Q: What does ML-r²SCAN+rVV10 give for KCl(100) on ZrSiO4(110) (remark: this method failed a lab check)?
A: The interfacial work of separation is 0.34 J/m^2.

Q: What does ML-r²SCAN+rVV10 give for PtIn2(111) on La4O4Se3(100) (remark: this method failed a lab check)?
A: The interfacial work of separation is 0.77 J/m^2.

Q: What does ML-r²SCAN+rVV10 give for Hf5Si3(10-10) on Sr2Ta2O7(010), lattice match 2 (remark: this method failed a lab check)?
A: The interfacial work of separation is 1.96 J/m^2.

Task: estimate the ML-r²SCAN+rVV10 result for MoP(10-10) on YScO3(100) (remark: this method failed a lab check).
Answer: interfacial work of separation 1.30 J/m^2

Q: What does ML-r²SCAN+rVV10 give for Ba2HfS4(001) on In2O3(110) (remark: this method failed a lab check)?
A: The interfacial work of separation is 1.10 J/m^2.

Q: What does ML-r²SCAN+rVV10 give for R-3c LaAlO3(01-12) on F-43m CdS(110) (remark: this method failed a lab check)?
A: The interfacial work of separation is 1.15 J/m^2.

Q: What does ML-r²SCAN+rVV10 give for MgCl2(0001) on Sr3SiO5(101) (remark: this method failed a lab check)?
A: The interfacial work of separation is 0.36 J/m^2.

Q: What does ML-r²SCAN+rVV10 give for In(101) on AlF3(11-20) (remark: this method failed a lab check)?
A: The interfacial work of separation is 0.22 J/m^2.

Q: What does ML-r²SCAN+rVV10 give for HfS3(001) on CdTe(110) (remark: this method failed a lab check)?
A: The interfacial work of separation is 0.20 J/m^2.

Q: What does ML-r²SCAN+rVV10 give for IrO2(110) on cubic CdS(110) (remark: this method failed a lab check)?
A: The interfacial work of separation is 1.33 J/m^2.

Q: What does ML-r²SCAN+rVV10 give for InP(110) on CsGeI3(11-20) (remark: this method failed a lab check)?
A: The interfacial work of separation is 0.31 J/m^2.

Task: estimate the ML-r²SCAN+rVV10 result for Fe(110) on TiSb2(112) (remark: this method failed a lab check).
Answer: interfacial work of separation 2.92 J/m^2

Q: What does ML-r²SCAN+rVV10 give for Ca2V2O7(100) on SnO2(100), lattice match 2 (remark: this method failed a lab check)?
A: The interfacial work of separation is 1.05 J/m^2.

Q: What does ML-r²SCAN+rVV10 give for F-43m SiGe(110) on P-1 In4Sn3O12(001) (remark: this method failed a lab check)?
A: The interfacial work of separation is 2.20 J/m^2.

Task: estimate the ML-r²SCAN+rVV10 result for P-3m1 SiTe2(0001) on Fm-3m PbSe(100) (remark: this method failed a lab check).
Answer: interfacial work of separation 0.37 J/m^2

Q: What does ML-r²SCAN+rVV10 give for TaN(10-10) (P-62m) on BaPdS2(010) (remark: this method failed a lab check)?
A: The interfacial work of separation is 2.34 J/m^2.

Q: What does ML-r²SCAN+rVV10 give for monoclinic Ga2O3(100) on α-W(110) (remark: this method failed a lab check)?
A: The interfacial work of separation is 2.08 J/m^2.

Q: What does ML-r²SCAN+rVV10 give for CsF(110) on LaMg2(100) (remark: this method failed a lab check)?
A: The interfacial work of separation is 0.79 J/m^2.

Q: What does ML-r²SCAN+rVV10 give for Co2FeAl(110) on YScO3(001) (remark: this method failed a lab check)?
A: The interfacial work of separation is 1.78 J/m^2.

Task: estimate the ML-r²SCAN+rVV10 result for Fm-3m Ar(110) on Cc Cu2GeSe3(010) (remark: this method failed a lab check).
Answer: interfacial work of separation 0.12 J/m^2

Q: What does ML-r²SCAN+rVV10 give for Ti3B4(001) on SnO2(100) (remark: this method failed a lab check)?
A: The interfacial work of separation is 3.95 J/m^2.

Task: estimate the ML-r²SCAN+rVV10 result for CuCl(110) on Na2Te(111), lattice match 3 (remark: this method failed a lab check).
Answer: interfacial work of separation 0.37 J/m^2

Task: estimate the ML-r²SCAN+rVV10 result for Fm-3m Ag(110) on Pm-3m ThTe(110) (remark: this method failed a lab check).
Answer: interfacial work of separation 1.85 J/m^2

Task: estimate the ML-r²SCAN+rVV10 result for Au(111) on Li3PO4(110), lattice match 2 (remark: this method failed a lab check).
Answer: interfacial work of separation 0.48 J/m^2

Q: What does ML-r²SCAN+rVV10 give for In(101) on CuGaS2(101) (remark: this method failed a lab check)?
A: The interfacial work of separation is 0.78 J/m^2.

Task: estimate the ML-r²SCAN+rVV10 result for Rh(100) on LiPb(10-11) (remark: this method failed a lab check).
Answer: interfacial work of separation 3.06 J/m^2

Task: estimate the ML-r²SCAN+rVV10 result for tetragonal MoO2(100) on SrGa4(112) (remark: this method failed a lab check).
Answer: interfacial work of separation 1.28 J/m^2

Task: estimate the ML-r²SCAN+rVV10 result for Ni2B(101) on Ba3In2O6(001) (remark: this method failed a lab check).
Answer: interfacial work of separation 1.54 J/m^2

Q: What does ML-r²SCAN+rVV10 give for Sc5Si3(0001) on tetragonal GeO2(100) (remark: this method failed a lab check)?
A: The interfacial work of separation is 3.69 J/m^2.

Task: estimate the ML-r²SCAN+rVV10 result for Pnma Co2Si(001) on F-43m GaP(110) (remark: this method failed a lab check).
Answer: interfacial work of separation 2.36 J/m^2

Task: estimate the ML-r²SCAN+rVV10 result for SnO(001) on Sc2O3(100) (remark: this method failed a lab check).
Answer: interfacial work of separation 0.69 J/m^2

Task: estimate the ML-r²SCAN+rVV10 result for Fm-3m LaMg3(111) on P-31m Ta2N(11-2-1) (remark: this method failed a lab check).
Answer: interfacial work of separation 2.65 J/m^2